# Properties predicted by machine learning for real and hypothetical materials

ML-r²SCAN gives Sr<sub>7</sub>Sn(AlO<sub>3</sub>)<sub>6</sub> (R-3, rhombohedral) a clamped-ion permittivity ε<sub>∞</sub> computed with the r2SCAN functional of 3.00.

ML-HSE06 predicts that Sr2MgSi2O7 (P-421m) has a clamped-ion dielectric permittivity ε(∞) of 2.64.

ML-r²SCAN gives BeNO4 (I-4) a clamped-ion dielectric permittivity ε(∞) of 2.48.

ML-HSE06 gives BaZr(LaO<sub>3</sub>)<sub>2</sub> (R-3c, rhombohedral) a clamped-ion dielectric permittivity ε(∞) of 3.97.

ML-HSE06 gives ordered Ba<sub>0.6</sub>Sr<sub>0.4</sub>TiGe<sub>3</sub>O<sub>9</sub> (C2/m, monoclinic) a clamped-ion dielectric permittivity ε(∞) of 3.43.

ML-r²SCAN gives AgFeSe<sub>2</sub> (I-42d, tetragonal) a clamped-ion dielectric permittivity ε(∞) of 10.8.

ML-r2SCAN and r2SCAN+rVV10 predicts that SrZn<sub>15</sub>S<sub>16</sub> (Pm, monoclinic) has a clamped-ion dielectric permittivity ε(∞) of 5.37.

ML-HSE06 predicts that Li<sub>3</sub>TlGa<sub>2</sub>O<sub>6</sub> (P1, triclinic) has a clamped-ion dielectric permittivity ε(∞) of 3.51.

ML-r2SCAN+U and HSE06 gives LaNiBiO<sub>4</sub> (P3m1, trigonal) a clamped-ion dielectric permittivity ε(∞) of 4.96.

ML-r²SCAN gives CsPb (I4<sub>1</sub>/acd, tetragonal) a clamped-ion permittivity ε<sub>∞</sub> computed with the r2SCAN functional of 9.6.

ML-r2SCAN and r2SCAN+rVV10 predicts that CsLiFeS2 (P-1) has a clamped-ion dielectric permittivity ε(∞) of 4.83.

ML-r2SCAN+U and HSE06 predicts that Co<sub>6</sub>Ge<sub>3</sub>P<sub>12</sub>Se<sub>14</sub>S<sub>28</sub> (C2/m, monoclinic) has a clamped-ion dielectric permittivity ε(∞) of 5.70.

ML-r²SCAN gives LuAg3O6 (P3121) a clamped-ion dielectric permittivity ε(∞) of 9.9.

ML-HSE06 predicts that K<sub>3</sub>Al<sub>5</sub>V<sub>2</sub>O<sub>11</sub> (P-1, triclinic) has a clamped-ion dielectric permittivity ε(∞) of 2.75.

ML-HSE06 predicts that FeF3 (I4/mcm) has a clamped-ion dielectric permittivity ε(∞) of 2.49.

ML-r2SCAN and HSE06 gives V<sub>2</sub>ClO<sub>4</sub>F (P3, trigonal) a clamped-ion dielectric permittivity ε(∞) of 4.17.

ML-r²SCAN predicts that In<sub>2</sub>Ga<sub>3</sub>Te<sub>3</sub>Se<sub>3</sub> (Cc, monoclinic) has a clamped-ion dielectric permittivity ε(∞) of 8.3.

ML-r²SCAN predicts that YInF6 (Fm-3m) has a clamped-ion permittivity ε<sub>∞</sub> computed with the r2SCAN functional of 1.93.

ML-HSE06 gives ordered Hf<sub>0.5</sub>Zr<sub>0.5</sub>O<sub>2</sub> (P2<sub>1</sub>/c, monoclinic) a clamped-ion dielectric permittivity ε(∞) of 4.24.

ML-HSEsol gives Be<sub>3</sub>InAsTe<sub>3</sub> (Pmn2<sub>1</sub>, orthorhombic) a clamped-ion dielectric permittivity ε(∞) of 7.85.

ML-r²SCAN predicts that Hg<sub>2</sub>BiF<sub>6</sub> (P-1, triclinic) has a clamped-ion permittivity ε<sub>∞</sub> computed with the r2SCAN functional of 3.95.

ML-r²SCAN predicts that CsNaTlGaF6 (F-43m) has a clamped-ion dielectric permittivity ε(∞) of 2.55.

ML-HSE06 gives CaGeF6 (Cmme) a clamped-ion dielectric permittivity ε(∞) of 1.98.

ML-r²SCAN predicts that K<sub>2</sub>SrSnTe<sub>4</sub> (I-42m, tetragonal) has a clamped-ion dielectric permittivity ε(∞) of 6.02.